Sc<sub>2</sub>S<sub>3</sub> (C2/m, No. 12), magnesium dopant on a scandium site, at the allowed chemical potentials that minimize its formation energy | ML-r²SCAN with HSE06 band edges (remark: further charges may be stable) | defect formation energy E^f for a mid-gap Fermi level: 0.38 eV
CsBaVO4 (Pnma, No. 62), lanthanum-on-barium substitution (La(Ba)) | an ML model of the study of a defect (r²SCAN+rVV10, against HSE06's band edges) (remark: further charges may be stable) | mid-gap defect formation energy in the most favourable chemical-potential limit: -1.00 eV
Zn<sub>5</sub>Al<sub>3</sub>Te<sub>4</sub>S<sub>4</sub> (P-1, No. 2), chlorine dopant on a sulfur site, at the allowed chemical potentials that minimize its formation energy | ML-r²SCAN with HSE06 band edges (remark: further charges may be stable) | defect formation energy E^f for a mid-gap Fermi level: 0.97 eV
Zn<sub>4</sub>CdSe<sub>4</sub>S (Imm2, No. 44), aluminum dopant on a zinc site | an ML model of the study of a defect (r²SCAN, against HSE06's band edges, with one trapped carrier's self-interaction removed) (remark: further charges may be stable) | mid-gap defect formation energy in the most favourable chemical-potential limit: -0.29 eV